Surrogate-model predictions

With ML-estimated HSE, we obtain for N replacing O complexed with N in an interstitial position in monoclinic HfO2 [P2_1/c] (remark: shallow levels aren't counted) a (+1/+2) thermodynamic transition level above the valence band edge of 2.11 eV.

Calculations on Ag replacing Zr complexed with Nb replacing Zr in monoclinic ZrO2 with ML-predicted HSE (remark: shallow levels aren't counted) yield a (-2/-1) thermodynamic transition level above the valence band edge of 1.71 eV.

With ML-estimated HSE, we obtain for Na replacing Al complexed with Y replacing Al in AlN (remark: shallow levels aren't counted) a (-2/-1) thermodynamic transition level above the valence band edge of 1.77 eV.

Calculations on Sr on C's site next to interstitial Be in C [Fd-3m] with ML-estimated HSE (remark: shallow levels aren't counted) yield a (+1/+2) thermodynamic transition level above the valence band edge of 0.49 eV.

With ML-predicted HSE, we obtain for Cl replacing N complexed with P replacing O in orthorhombic Si2N2O [Cmc2_1] (remark: shallow levels aren't counted) a (-3/-1) thermodynamic transition level above the valence band edge of 6.22 eV.

With surrogate HSE, we obtain for Sn on Al's site next to Te on O's site in θ-Al2O3 [C2/m] (remark: shallow levels aren't counted) a (+1/+2) thermodynamic transition level above the valence band edge of 1.02 eV.

Calculations on F replacing O complexed with Mg replacing La in rhombohedral LaAlO3 with ML-HSE (remark: shallow levels aren't counted) yield a (0/+1) thermodynamic transition level above the valence band edge of 0.25 eV.

With estimated HSE, we obtain for Be replacing Zr complexed with N in an interstitial position in monoclinic ordered Hf0.5Zr0.5O2 [Pc] (ordered arrangement of the alloy atoms) (remark: shallow levels aren't counted) a (+1/+3) thermodynamic transition level above the valence band edge of 1.51 eV.

With estimated HSE, we obtain for Ga replacing La complexed with Co in an interstitial position in A-type La2O3 (remark: shallow levels aren't counted) a (-2/-1) thermodynamic transition level above the valence band edge of 4.4 eV.

Calculations on Sc replacing Mg complexed with H in an interstitial position in MgO with surrogate HSE (remark: shallow levels aren't counted) yield a (0/+2) thermodynamic transition level above the valence band edge of 4.06 eV.

With ML-HSE, we obtain for Fe replacing Ga complexed with Mo replacing Ga in GaN (remark: shallow levels aren't counted) a (0/+1) thermodynamic transition level above the valence band edge of 2.21 eV.

Calculations on a vacant O site complexed with Cu in an interstitial position in α-quartz SiO2 [P3_221] with surrogate HSE (remark: shallow levels aren't counted) yield a (0/+1) thermodynamic transition level above the valence band edge of 5.53 eV.

Calculations on F replacing Si complexed with a vacant C site in 4H-SiC with ML-estimated HSE (remark: shallow levels aren't counted) yield a (-2/-1) thermodynamic transition level above the valence band edge of 2.93 eV.

Calculations on Cl replacing O complexed with P replacing O in beta-Ga2O3 with surrogate HSE (remark: shallow levels aren't counted) yield a (+4/+5) thermodynamic transition level above the valence band edge of 0.93 eV.

Calculations on N replacing Se complexed with Zn replacing W in 2H-WSe2 [P6_3/mmc] with ML-predicted HSE (remark: shallow levels aren't counted) yield a (-1/0) thermodynamic transition level above the valence band edge of 0.33 eV.

Calculations on Mg replacing Zn complexed with Mn replacing Zn in ZnO with estimated HSE (remark: shallow levels aren't counted) yield a (+1/+2) thermodynamic transition level above the valence band edge of 0.19 eV.